Estimates for ideal, clean interfaces

Within surrogate r²SCAN+rVV10, Pnma SnS(100) on P63/mmc CaIn2P2(10-10) is found to have an interfacial work of separation of 0.46 J m-2.